The (211) surface of K2CdBr2F2 (space group I4/mmm) (from the bulk band edges) was studied in ML-r2SCAN, where its ionization energy equals 6.42 eV. The (110) surface of RbZnN (space group F-43m) (from the bulk band edges) was studied in ML-HSE06, where its ionization energy equals 2.65 eV. Within ML-r2SCAN, a (11-2) slab of CsK7Be8As7P (space group P-1, No. 2) (from the bulk band edges) is found to have an ionization energy of 3.41 eV. A (130) slab of Fe7Ge3S13 (space group Cc, No. 9) (from the bulk band edges) was studied in ML-HSE06, where its ionization energy equals 6.30 eV. The (100) surface of SrPdSe (space group I4/mmm) (from the bulk band edges) was studied in ML-HSE06, where its ionization energy equals 3.93 eV. Within ML-HSE06, a (010) slab of cesium yttrium bromide (CsY2Br7) (space group P-1, No. 2) (from the bulk band edges) is found to have an ionization energy of 7.50 eV. A (131) slab of CoPS2Cl (space group C2/m, No. 12) (from the bulk band edges) was studied in ML-HSE06, where its ionization energy equals 6.96 eV. Within ML-HSE06, a (130) slab of strontium erbium gold sulfide (SrErAuS3) (space group Cmcm, No. 63) (from the bulk band edges) (remark: 4f levels left out) is found to have an ionization energy of 4.87 eV. Within ML-r2SCAN+rVV10, a (0001) slab of Ba2SeF2 (space group P31m, No. 157) (from the bulk band edges) is found to have an ionization energy of 4.15 eV. The (100) surface of Sn2GeCl8 (space group C2/m) (from the bulk band edges) was studied in ML-HSE06, where its ionization energy equals 7.24 eV. Within ML-HSE06, a (100) slab of Rb2Ga4Hg4S2O17 (space group Cmc21, No. 36) (from the bulk band edges) is found to have an ionization energy of 7.18 eV. Within ML-r2SCAN, the (012) surface of Ga2Si2O7 (space group P21/c) (from the bulk band edges) is found to have an ionization energy of 8.75 eV. The (0001) surface of Y6BeI12 (space group R-3) (from the bulk band edges) was studied in ML-r2SCAN+rVV10, where its ionization energy equals 4.00 eV. Within ML-HSE06, a (1-10) slab of PoTe3Ru6S11 (space group P1, No. 1) (from the bulk band edges) is found to have an ionization energy of 5.38 eV. The (100) surface of Ca2GeS4 (space group Ama2) (from the bulk band edges) was studied in ML-r2SCAN+rVV10, where its ionization energy equals 5.54 eV. A (001) slab of cesium silver sulfide (CsAg5S3) (space group Pmma, No. 51) (from the bulk band edges) was studied in ML-HSE06, where its ionization energy equals 3.08 eV. Within ML-r2SCAN, the (121) surface of K3AlP2 (space group Ibam) (from the bulk band edges) is found to have an ionization energy of 2.21 eV. A (100) slab of sodium tin fluoride (Na2SnF4) (space group P21/c, No. 14) (from the bulk band edges) was studied in ML-r2SCAN, where its ionization energy equals 5.62 eV. Within ML-r2SCAN, a (111) slab of YBi(PO4)2 (space group I-4m2, No. 119) (from the bulk band edges) is found to have an ionization energy of 6.57 eV. A (110) slab of SrSbCl5 (space group P-42m, No. 111) (from the bulk band edges) was studied in ML-HSE06, where its ionization energy equals 7.34 eV. Within ML-HSE06, a (010) slab of CaRhTeO6 (space group Imm2, No. 44) (from the bulk band edges) is found to have an ionization energy of 7.25 eV. Within ML-HSE06, a (010) slab of FeTeSe3 (space group Pnma, No. 62) (from the bulk band edges) is found to have an ionization energy of 5.24 eV. Within ML-r2SCAN, a (010) slab of dysprosium niobium vanadium oxide (Dy4NbV3O16) (space group P-1, No. 2) (from the bulk band edges) (remark: 4f levels left out) is found to have an ionization energy of 7.83 eV. The (10-12) surface of SrAl(BO3)F2 (space group P-62c) (from the bulk band edges) was studied in ML-HSE06, where its ionization energy equals 9.06 eV. Within ML-HSE06, a (2-1-13) slab of lithium plutonium oxide (Li7PuO6) (space group R3, No. 146) (from the bulk band edges) is found to have an ionization energy of 5.16 eV. Within ML-r2SCAN, the (102) surface of K2H2P2O6·2H2O (space group P21/c) (from the bulk band edges) is found to have an ionization energy of 6.62 eV. Within ML-HSE06, a (001) slab of Pd(ClO3)2 (space group P21/c, No. 14) (from the bulk band edges) is found to have an ionization energy of 8.30 eV. Within ML-r2SCAN+rVV10, the (001) surface of Bi2S3 (space group C2/m) (from the bulk band edges) is found to have an ionization energy of 6.24 eV. A (131) slab of SrPCuSe3 (space group P21/m, No. 11) (from the bulk band edges) was studied in ML-r2SCAN+rVV10, where its ionization energy equals 4.28 eV. A (100) slab of bismuth nickel aluminum oxide (BiNi2AlO6) (space group Pna21, No. 33) (from the bulk band edges) was studied in ML-HSE06, where its ionization energy equals 7.14 eV. Within ML-HSE06, the (011) surface of SrGa2S4 (space group Cccm) (from the bulk band edges) is found to have an ionization energy of 7.09 eV. The (001) surface of Rb3VF6 (space group P21/c) (from the bulk band edges) was studied in ML-r2SCAN+U, where its ionization energy equals 3.42 eV.